Ta₄GaSiIr₅Au₅ (space group P4mm)
functional: ML-r2SCAN meta-GGA
400–700 nm absorption cross section per volume of a sphere in water in the small-particle limit: 11.5 μm²/μm³

AlAu₆CoSr₂ (space group C2/m)
functional: ML-r2SCAN meta-GGA
400–700 nm absorption cross section per volume of a sphere in water in the small-particle limit: 22.2 μm²/μm³

Mo₆AgSe₆ (space group C2/m)
functional: ML-r2SCAN+rVV10
400–700 nm absorption cross section per volume of a sphere in water in the small-particle limit: 6.23 μm²/μm³

Gd2CBr (space group P63/mmc)
functional: ML-r2SCAN meta-GGA
400–700 nm absorption cross section per volume of a sphere in water in the small-particle limit: 11.8 μm²/μm³

AuIr₃Ba₂Ge₄ (space group P4̄m2)
functional: ML-r2SCAN meta-GGA
400–700 nm absorption cross section per volume of a sphere in water in the small-particle limit: 24.6 μm²/μm³

FMn₄N₁₂ (space group Im3̄)
functional: ML-r2SCAN meta-GGA
400–700 nm absorption cross section per volume of a sphere in water in the small-particle limit: 17.3 μm²/μm³

Ru₃In₃La₄Ca₂CS₂ (space group P4/mmm)
functional: ML-r2SCAN meta-GGA
400–700 nm absorption cross section per volume of a sphere in water in the small-particle limit: 20.5 μm²/μm³

Ag₅Se₂F (space group Cm)
functional: ML-r2SCAN meta-GGA
400–700 nm absorption cross section per volume of a sphere in water in the small-particle limit: 13.9 μm²/μm³